All results below come from a machine-learned surrogate that estimates what the named method would give; none is a calculation or measurement. Some random noise has been added.

For the S_P-N_i associate in 3C-GaP, the ML-HSE binding energy (positive if they attract) (between neutral defects) is 1.47 eV.
For the complex binding energy (energy released on pairing) for neutral defects for the complex formed by nitrogen in an interstitial position and scandium in an interstitial position (Nᵢ–Scᵢ) in ordered Hf₀.₅Zr₀.₅O₂ (Pc, chemically ordered alloy), the ML-HSE value is 4.46 eV.
With exchange and correlation described by ML-HSE, the binding energy E_b (positive means attraction) for neutral pair from neutral constituents for zinc in an interstitial position neighboring a substitutional vanadium impurity at the indium site in zinc-blende InP (F-43m) is about 0.97 eV.
ML-HSE puts the binding energy (positive if they attract) (between neutral defects) for a complex of a Mg substitutional on Si and a Si monovacancy in sinoite (disilicon dinitride oxide) at 2.9 eV.
At the ML-HSE level, the complex binding energy for neutral pair from neutral constituents (positive if bound) for vanadium in an interstitial position complexed with Pt in an interstitial position in α-tin monoxide (No. 129) is 1.0 eV.
